Estimates for ideal, clean interfaces

Calculations on orthorhombic GeS(100) deposited on tetragonal AgYTe₂(101) with estimated r²SCAN+rVV10 yield a work of separation per unit area of 0.31 J/m2.
With estimated r²SCAN+rVV10, we obtain for hexagonal Zn(101̄0) deposited on cubic Si(100) (remark: this method failed a lab check: work of separation) a work of separation per unit area of 1.54 J/m2.